These calculated values have been blurred a little, so none is exact

Calculations on one Cl atom in place of a host O atom adjacent to Al at a site normally held by Zr in monoclinic ZrO2 with approximate HSE06 (remark: the host may rearrange around Al_Zr–Cl_O(+4)) yield a transition level above valence band (+4/0) of 1.11 eV. With approximate HSE06, we obtain for Y_Sn–V_Sn pair in the -5 charge state in rutile SnO2 (remark: r2SCAN's barrier changed by -0.40 eV from the smaller supercell to the larger, so it may not be converged in the cell's size; The guest and the vacancy have formal charges of one sign, so they may repel, and be kept together only by the definition) a migration enthalpy (in all three dimensions) of 2.04 eV. Calculations on a vacancy on the molybdenum site in 2H-MoS2 [P63/mmc] with approximate HSE06 yield a charge transition level (0/-1) below the conduction band minimum of 0.66 eV. With approximate HSE06, we obtain for a nearest-neighbor pair of a missing O atom and N at an O site in cuprite (Cu2O) a 0/-1 level, VBM-referenced of 0.3 eV. Calculations on N(S) diffusing via V(S), q = +1 in bulk 2H-WS2 with approximate HSE06 yield a migration barrier (within the (0 0 1) plane) of 3.8 eV. Calculations on substitutional N on the O sublattice paired with N replacing an O atom in α-Al2O3 with approximate HSE06 (remark: N_O–N_O(+4) may not be converged; the host may rearrange around N_O–N_O(+4)) yield an energy gain upon N_O(+2) + N_O(+2) → N_O–N_O(+4) of 2.25 eV. Calculations on the Au_Si-C_i complex in diamond cubic Si with approximate HSE06 (remark: Au_Si–C_i(-1) can rearrange into a lower defect; Au_Si–C_i can rearrange into a lower defect) yield a ε(-1/-2) above the valence band maximum of 1.43 eV. Calculations on a nearest-neighbor pair of a hydrogen atom at an interstitial site and a hydrogen interstitial in InGaZnO4 [P2/m] (an ordered alloy) with approximate HSE06 yield a binding energy, neutral complex from neutral partners of -0.28 eV.